Calculated results with some random noise added

Calculations on niobium at a hafnium site next to a hydrogen interstitial in monoclinic HfO2 (P21/c) with approximate HSE06 yield a defect-pair binding energy for Nb_Hf(0) + H_i(+1) → Nb_Hf–H_i(+1) of 0.11 eV.